Estimates, from a fitted model

# ML-estimated Debye temperature θ_D [kelvins]; ML-estimated thermal conductivity [W/m·K]
Ti₃Al₀.₁₉Ga₀.₈₁: 437, 6.5
Ir₃Ga₂Ce: 310, 14.0
Pt₉Ga₁₂Sm₃La₂: 239, 16.0
Ba₁.₉₄Gd₀.₀₆OsH₆: 253, 2.29
K₀.₉₅Na₀.₀₅SeAu: 122, 0.80
CaB₂Co₂: 510, 24.4
P6₃/mmc Fe₀.₉₇₁₈Ru₀.₀₅₁₂Sb: 318, 4.44
Ru₈Ga₉Ho₂₆: 224, 1.05
VPd2Ge2: 271, 3.73
Pt₂SnNb: 156, 10.5
Pb₀.₇Sn₀.₃Se₀.₂₅Te₀.₇₅: 177, 1.17
HoIn2: 211, 17.4
Fe₁.₆₆Rh₀.₃₄: 396, 43.7
Pb₂AlTi₅: 304, 3.30
Pd₀.₇₁Rh₀.₂₉: 336, 72
Cu₂CaSb₂: 234, 23.7